Machine-learning estimates, not calculations

Q: What does ML-HSE06 give for a pair made of germanium at the silicon position and molybdenum at the silicon position (Ge_Si–Mo_Si) in 4H-SiC (remark: shallow levels aren't counted)?
A: The transition level ε(+1/0) measured from the VBM is 1.59 eV.

Q: What does estimated HSE06 give for a pair made of phosphorus at the nitrogen position and scandium at the aluminum position (P_N–Sc_Al) in AlN (remark: shallow levels aren't counted)?
A: The transition level ε(+3/+2) measured from the VBM is 0.37 eV.